Estimated by a model fitted to DFT

1. HfSiO4 (#141), C_O–Ge_Hf pair: surrogate hybrid DFT (HSE06) binding energy (positive if they attract) (C_O(-2) + Ge_Hf(-2) → C_O–Ge_Hf(-4)) -0.98 eV
2. monoclinic ZrO2 (#14), Pd interstitial migration, q = +4: ML-DFT (r2SCAN) migration barrier 3.15 eV
3. rock salt ZrN (#225), Mg–vacancy pair moving on the Zr sublattice: ML-predicted DFT (r2SCAN) migration barrier 3.66 eV
4. monoclinic Ga2O3, Mg_Ga–Cl_i pair: ML-predicted hybrid DFT (HSE06) binding energy (positive if they attract) (Mg_Ga(-1) + Cl_i(0) → Mg_Ga–Cl_i(-1)) 0.44 eV
5. alpha-Al2O3 (#167), Cd_Al–Ta_Al pair: ML-hybrid DFT (HSE06) (remark: shallow levels aren't counted) transition level below conduction band (+1/0) 2.97 eV
6. AlN, Ga_Al–Ni_Al pair: ML-estimated hybrid DFT (HSE06) binding energy (positive if they attract) (Fermi level at the valence band's top) -0.04 eV
7. Si2N2O (#36), Ge_Si–Cr_i pair: estimated hybrid DFT (HSE06) binding energy (positive if they attract) (Ge_Si(-1) + Cr_i(0) → Ge_Si–Cr_i(-1)) 1.69 eV
8. 2H-MoS2 (P63/mmc), Nb on Mo's site next to Sc on Mo's site: ML-predicted hybrid DFT (HSE06) binding energy (positive if they attract) (Nb_Mo(-1) + Sc_Mo(-1) → Nb_Mo–Sc_Mo(-2)) -0.52 eV
9. rutile TiO2 (#136), Al_Ti–Hf_Ti pair: ML-hybrid DFT (HSE06) (remark: shallow levels aren't counted) transition level above valence band (+1/0) 0.35 eV
10. cubic Y2O3 (#206), B_Y–Zr_Y pair: ML-estimated hybrid DFT (HSE06) binding energy (positive if they attract) (B_Y(0) + Zr_Y(+1) → B_Y–Zr_Y(+1)) 0.39 eV
11. C (Fd-3m), B on C's site next to interstitial O: ML-estimated hybrid DFT (HSE06) binding energy (positive if they attract) (B_C(-1) + O_i(-2) → B_C–O_i(-3)) -1.49 eV
12. NiSi (Pnma), Br migration by the vacancy mechanism, orthorhombic, on Si's site, paired with a vacancy of Si: ML-DFT (r2SCAN) migration barrier 1.65 eV
13. ZnTe (F-43m), Sr on Zn's site next to Ti on Zn's site: ML-predicted hybrid DFT (HSE06) binding energy (positive if they attract) (Sr_Zn(0) + Ti_Zn(+2) → Sr_Zn–Ti_Zn(+2)) 0.11 eV
14. 4H-SiC (P63mc), O on C's site next to interstitial Li: ML-predicted hybrid DFT (HSE06) binding energy (positive if they attract) (O_C(0) + Li_i(+1) + e⁻ → O_C–Li_i(0)) 1.43 eV
15. Cu2O (Pn-3m), As on Cu's site next to interstitial N: ML-estimated hybrid DFT (HSE06) (remark: shallow levels aren't counted) transition level above valence band (+1/0) 1.51 eV
16. Ge, H_i–N_i pair: ML-estimated hybrid DFT (HSE06) binding energy (positive if they attract) (between neutral defects) 2.36 eV
17. rhombohedral YOF (#166), Pt interstitial migration, q = +2: estimated DFT (r2SCAN) migration barrier 1.63 eV
18. diamond cubic Si (Fd-3m), Pt on Si's site next to interstitial Si: ML-estimated hybrid DFT (HSE06) binding energy (positive if they attract) (Pt_Si(0) + Si_i(+1) → Pt_Si–Si_i(+1)) 2.32 eV
19. ZnO, Ni interstitial migration, q = +3: ML-predicted DFT (r2SCAN) migration barrier 0.96 eV
20. CaF2 (#225), Ti_Ca–Y_Ca pair: surrogate hybrid DFT (HSE06) binding energy (positive if they attract) (Ti_Ca(0) + Y_Ca(0) → Ti_Ca–Y_Ca(0)) 0.63 eV
21. HfZrO4 (Pc), Cu on Zr's site next to a vacancy of Zr, an ordered alloy: ML-estimated hybrid DFT (HSE06) binding energy (positive if they attract) (Cu_Zr(-2) + v_Zr(-2) → Cu_Zr–v_Zr(-4)) 0.58 eV
22. GaP, C_i–Cu_i pair: ML-estimated hybrid DFT (HSE06) binding energy (positive if they attract) (C_i(0) + Cu_i(+1) → C_i–Cu_i(+1)) 0.73 eV
23. zinc blende ZnS (#216), Y–vacancy pair moving on the Zn sublattice, q = -1: estimated hybrid DFT (HSE06) migration barrier 1.59 eV
24. InGaZnO4 (No. 10), pair made of a B-for-Zn substitution and a Na-for-Zn substitution, atomically ordered alloy: surrogate hybrid DFT (HSE06) (remark: shallow levels aren't counted) transition level above valence band (+1/0) 0.32 eV